Learned estimates of DFT results.

Formula & Symmetry & Method & Result \\
\hline
EuYNiSe$_{3}$ & #63 & ML-r2SCAN+rVV10 & cohesive energy (E$_{coh}$) 5.03 eV atom⁻¹ \\
Nb$_{7}$Se$_{12}$ & #12 & ML-r2SCAN+rVV10 & bulk modulus 51 GPa \\
BaMgCo$_{3}$Sn$_{4}$As$_{6}$ & #164 & ML-r2SCAN+rVV10 & volume per atom 21.1 Å³/atom \\
BNb7O19 & P6322 & ML-DFT (r2SCAN) & m* (hole polaron) 9.4 m0 \\